Mg3Be on amorphous HfO2 with 4.5 O/nm² between them / ML-r2SCAN (remark: a learned potential made the glass; this method failed a lab check) / Φ$_{m}$,eff: 3.4 eV
VSe$_{2}$/1L-PtSe$_{2}$ contact / ML-r²SCAN+rVV10 with HSE06 band edges (remark: this method failed a lab check) / electron injection barrier: 1.0 eV
Ni$_{2}$InSi$_{2}$ (I4/mmm, tetragonal) / ML-r2SCAN / ω$_{p}$: 5.8 eV
Y5Si3 on GaN(000-1) / ML-r²SCAN with HSE06 band edges (remark: this method failed a lab check) / electron injection barrier: 0.7 eV
CuMg$_{2}$(PO$_{4}$)$_{2}$ (P-1, triclinic) / ML-HSE06 / ε$_{∞}$: 2.7
P63/mmc Mg(10-11) on Cc Cu2SnS3(010) / ML-r²SCAN+rVV10 with HSE06 band edges (remark: this method failed a lab check) / electron injection barrier: -0.2 eV
KMgBr$_{3}$ (P-4, tetragonal) / ML-r²SCAN+rVV10 / hole effective mass m$_{h}$*: 3.1 m_e
glassy Si$_{0.929}$N$_{0.071}$:H (30 at.% H, 1.900 g/cm3) / ML-r²SCAN+rVV10 (remark: a learned potential made the glass) / formation energy relative to the pure elements: 0.1 eV per atom
glassy yttrium aluminum oxide (Al/(Y+Al) = 0.39) / ML-r²SCAN with HSE06's shift (remark: a learned potential made the glass; this method failed a lab check) / predicted optical band gap (Tauc): 5.5 eV
GaAs/In$_{0.6875}$Al$_{0.25}$Ga$_{0.0625}$As$_{0.9375}$P$_{0.0625}$ heterostructure on a (001) GaAs substrate / ML-HSE06 + spin-orbit coupling (remark: this method failed a lab check) / band offset VBM(GaAs) − VBM(In$_{0.6875}$Al$_{0.25}$Ga$_{0.0625}$As$_{0.9375}$P$_{0.0625}$): -0.1 eV
Ti (0001) in contact with MgAl$_{2}$O$_{4}$ (001) / ML-r²SCAN+rVV10 with HSE06 band edges / electron injection barrier: 2.2 eV
Pt$_{3}$Sn (111) in contact with CoSi$_{2}$ (110) / ML-r²SCAN+rVV10 (remark: this method failed a lab check) / work of separation (WoS): 3.4 J/m²
Sc$_{2}$TiRu$_{3}$ (R3m, rhombohedral) / ML-r2SCAN / shear modulus G: 62 GPa
YPd$_{2}$In (I4mm, tetragonal) / ML-r²SCAN, quasi-harmonic to first order / α$_{V}$/3 at room temperature (r2SCAN): 15 ppm/°C
SrGeS$_{2}$ (R-3m, rhombohedral) / ML-r²SCAN+rVV10, quasi-harmonic to first order / α$_{V}$/3 at room temperature (r2SCAN): 24 ppm/°C
SrTi$_{3}$O$_{7}$ (Pnma, orthorhombic) / ML-r2SCAN / m$_{e}$*: 2.5 m_e
P63/mmc MoS2(0001) on Fdd2 TiP2S6(100) / ML-r²SCAN+rVV10 with HSE06 band edges / band offset VBM(MoS$_{2}$) − VBM(TiP$_{2}$S$_{6}$): 1.3 eV
Sr$_{3}$WO$_{6}$ (Pa-3, cubic) / ML-r2SCAN (remark: without LO-TO splitting) / highest phonon wavenumber at q = 0 (without LO–TO splitting): 802 cm-1
BaZn2P2 (P-3m1), (0001) surface, from the bulk band edges / ML-HSE06 / ionisation energy: 4.8 eV
Bi (R-3m), dilute Ga solute / ML-r²SCAN+rVV10 / solution energy relative to the elemental solute: 0.6 eV
Zn$_{3}$BeSe$_{4}$ (P-43m, cubic), lithium replacing zinc, at the defect's most favorable μ limit / ML-r²SCAN with HSE06 band edges (remark: further charges may be stable) / defect formation enthalpy with the Fermi energy at midgap: -0.3 eV
Mn$_{2}$CrSbS$_{6}$ (I2$_{1}$2$_{1}$2$_{1}$, orthorhombic), (0 1 2) slab / ML-r²SCAN+rVV10 / specific surface energy: 0.6 J/m²
I4$_{1}$/amd HfSiO$_{4}$ (110)/P6$_{3}$/mmc Tm (10-10) / ML-r²SCAN+rVV10 (remark: this method failed a lab check) / work of interfacial separation: 2.1 J/m²
amorphous Al$_{2}$O$_{3}$ covered by Pt$_{3}$Ba, with 7 O/nm² at the interface / ML-r2SCAN (remark: a learned potential made the glass) / rigid work of separation: 2.1 J/m²